Surrogate-model predictions

* 4H-SiC (space group P63mc), Br on Si's site next to interstitial Na: surrogate HSE06 (remark: shallow levels aren't counted) +3/+2 level, VBM-referenced 0.41 eV
* monoclinic HfO2, vanadium interstitial defect paired with a Fe interstitial defect: ML-predicted HSE (remark: shallow levels aren't counted) transition level ε(1−/2−) measured from the VBM 5.53 eV
* α-Al2O3 (space group R-3c), nearest-neighbor pair of scandium replacing an aluminum atom and substitutional hafnium on the aluminum sublattice: estimated HSE06 (remark: shallow levels aren't counted) -1/-2 charge-state transition energy above the VBM 7.87 eV